A fitted model's guesses for materials that may not exist (not simulated directly).

We ran ML-DFT (r2SCAN) on the (001) surface of Mn3FeCo4Sb2 (I4/mmm) and found that its adsorption energy of CO by r2SCAN is -0.65 eV.

When the (201) surface of praseodymium palladium silicide PrPdSi (Pnma) is calculated with ML-RPBE, the adsorption energy of OH by RPBE is -1.40 eV.

We ran ML-BEEF-vdW, on RPBE's structures on the (112) surface of neodymium nickel boride NdNiB (P4/nmm) and found that its adsorption energy of O by BEEF-vdW is -2.63 eV.

When the (102) surface of Ag3CrSe4 (I-42m) is calculated with an ML model of the study of adsorption in HSE06 (starting from r²SCAN+rVV10's structures), the adsorption energy of S by HSE06 is 0.46 eV.

We ran ML-RPBE on the (20-1) surface of potassium barium cadmium oxide K2BaCd2O4 (C2/m) and found that its adsorption energy of H by RPBE is -0.10 eV.

We ran ML-DFT (r2SCAN) on the (001) surface of Mg-Ni-Pd-Ga compound Mg2NiPdGa4 (Amm2) and found that its adsorption energy of S by r2SCAN is -1.76 eV.

We ran an ML model of the study of adsorption in HSE06+D4 (starting from r²SCAN's structures) on the (01-12) surface of Mg3Au2Sn (P-3m1) and found that its adsorption energy of H by HSE06+D4 is -0.11 eV.

We ran ML-RPBE on the (122) surface of Cs4Si4NiTe2MoSe (P-1) and found that its adsorption energy of CO by RPBE is -0.60 eV.